Estimated by a model fitted to DFT

estimated r2SCAN+rVV10 run on AgMg(110)/Mo2N(001) (remark: this method has passed no lab check, and failed one on pairs that react) finished: separation work = 2.23 J/m2
estimated r2SCAN+rVV10 run on Ti3Al(10-10)/ScS(100) finished: ideal work of separation (W_sep) = 2.08 J/m2
estimated r2SCAN+rVV10 run on Pd7Se4(010)/Ni3Si(100) finished: ideal work of separation (W_sep) = 3.21 J/m2
estimated r2SCAN+rVV10 run on Sr(10-10)/TaB2(10-11) finished: ideal work of separation (W_sep) = 1.8 J/m2
estimated r2SCAN+rVV10 run on P63/mmc Zr(10-11) on Pm-3m TmAu(100) finished: ideal work of separation (W_sep) = 3.17 J/m2
estimated r2SCAN+rVV10 run on Ta2Se(001)/HfSi(210) finished: ideal work of separation (W_sep) = 0.62 J/m2
estimated r2SCAN+rVV10 run on Co2MnSn(111)/PtS(101) (remark: this method failed a lab check: work of separation) finished: ideal work of separation (W_sep) = 2.64 J/m2
estimated r2SCAN+rVV10 run on In(001)/BaMoO3(100) finished: ideal work of separation (W_sep) = 1.11 J/m2